Machine-learning estimates for materials that may not exist (not first-principles results)

Task: estimate the ML-HSE06 + spin-orbit coupling result for Si0.65625Ge0.21875Sn0.125/Si0.375Ge0.625 on GaAs0.875Sb0.125(110) (remark: this method failed a lab check).
Answer: conduction band lineup (Si₀.₃₇₅Ge₀.₆₂₅ measured from Si₀.₆₅₆₂₅Ge₀.₂₁₈₇₅Sn₀.₁₂₅) 0.1 eV

Q: What does an ML model of a dielectric-dependent hybrid + spin-orbit coupling give for Ba₀.₅Pb₀.₅SnO₃/SrZr₀.₇₅Sn₀.₂₅O₃, coherently strained to (001)-oriented SrZr₀.₇₅Sn₀.₂₅O₃ (remark: this method failed a lab check)?
A: The valence band lineup (Ba₀.₅Pb₀.₅SnO₃ measured from SrZr₀.₇₅Sn₀.₂₅O₃) is 0.5 eV.

Task: estimate the ML-r2SCAN+rVV10 result for tetragonal Ag1 In1 S4 Zr1 (P4₁22, tetragonal) (temperature: 300).
Answer: direction-averaged phonon thermal conductivity of the isotopically pure crystal at 300 K from the Boltzmann transport equation with r2SCAN 1.3 W/mK

Task: estimate the ML-r²SCAN result for H dissolved in W at 600 K.
Answer: free energy of solute segregation to grain boundaries -1.4 eV

Q: What does ML-r²SCAN give for Ga and Co on each other's sites in Co2Ni2Ga (R-3m) (charge: 0)?
A: The formation energy of a pair of neighbouring anti-site defects is 0.3 eV.

Q: What does ML-r²SCAN give for orthorhombic Cs1 Li1 Mn1 S2 (Cmme, orthorhombic)?
A: The valence-band hole effective mass is 4 m_e.

Task: estimate the ML-r²SCAN result for monoclinic Cu3 Mn4 Pt5 (C2/m, monoclinic).
Answer: unscreened plasma frequency 3.2 eV

Task: estimate the ML-r2SCAN+U result for Zr7AsO16 (P1) (remark: without LO-TO splitting).
Answer: highest phonon wavenumber at q = 0 (without LO–TO splitting) 792 cm^-1

Task: estimate the ML-r²SCAN result for CdTe (001) with a Ni₂In overlayer.
Answer: interface energy 0.4 J m-2

Task: estimate the ML-HSE result for orthorhombic Ag3 Nb1 O4(010) (Pmn2₁, orthorhombic) (from the bulk band edges).
Answer: E_vac − E_VBM 6.6 eV

Q: What does ML-r²SCAN give for orthorhombic Au7 Be4 Li1 Mg7 P10 (Pnma, orthorhombic)?
A: The mean linear CTE at 300 K is 14 ppm/°C.

Task: estimate the ML model of the study of a defect (r2SCAN, against HSE06's band edges) result for interstitial H (Hᵢ) in monoclinic O7 Ta2 Zr1 (C2/c, monoclinic) (remark: further charges may be stable).
Answer: defect formation energy (DFE) with EF at the center of the band gap, under defect-favoring growth conditions -0.2 eV

Q: What does ML-r²SCAN give for monoclinic Mn1 Re2 Zr6(101̄) (C2/m, monoclinic)?
A: The surface energy per unit area is 1.9 J m-2.

Q: What does ML-r2SCAN+rVV10 give for Nb (110) on a MoB (112) substrate (remark: this method failed a lab check)?
A: The reversible work per unit area to separate the interface into two free surfaces is 4.8 J m-2.

Task: estimate the ML-HSE result for a vacancy on the Li sublattice (VLi) in orthorhombic Ge1 Li2 S2 Se2 Zn1 (Pmn2₁, orthorhombic) (remark: further charges may be stable).
Answer: transition level ε(-1/0) measured from the VBM 0.6 eV

Q: What does ML-r2SCAN+rVV10 with HSE06 band edges give for 1L-HfSe₂/ZrN (100) (remark: this method failed a lab check)?
A: The n-type Schottky barrier is 0.1 eV.

Q: What does ML-r2SCAN+rVV10 give for rhombohedral As1 In3 Te3(011̄5) (R3m, rhombohedral)?
A: The surface energy per unit area is 0.5 J m-2.

Q: What does ML-r²SCAN give for hexagonal Hf2 Nb3 Pd1(213̄0) (P6₃/mmc, hexagonal)?
A: The surface energy per unit area is 2.3 J m-2.

Q: What does an ML model of the study of a defect (r2SCAN, against HSE06's band edges) give for interstitial H (Hᵢ) in monoclinic Ba2 Ni1 O3 (C2/c, monoclinic) (remark: further charges may be stable)?
A: The defect formation energy (DFE) with EF at the center of the band gap, under defect-favoring growth conditions is 1.0 eV.

Task: estimate the ML-r²SCAN result for monoclinic B5 Pd18 Rh12 Sc10(011) (P2, monoclinic).
Answer: work function φ 4.3 eV

Task: estimate the ML-r2SCAN+rVV10 with HSE06 band edges result for Ir (001) on a LaGaO₃ (120) substrate.
Answer: n-type Schottky barrier 2.8 eV

Q: What does ML-r2SCAN+D3 give for non-crystalline Ge₀.₂₈As₀.₁₂Te₀.₁Se₀.₅ (remark: a learned potential made the glass)?
A: The estimated band gap Eg excluding band-tail states is 1.4 eV.

Q: What does ML-r2SCAN+rVV10 with HSE06 band edges give for Pm-3m LaZn(110) on Ia-3 Ho2O3(110) (remark: this method failed a lab check; 4f levels left out)?
A: The n-type Schottky barrier is 1.0 eV.

Q: What does ML-r2SCAN+rVV10 with HSE06 band edges give for 1L-WSSe (Se side down)/Ru (101̄1) (remark: this method failed a lab check)?
A: The n-type Schottky barrier is 1.0 eV.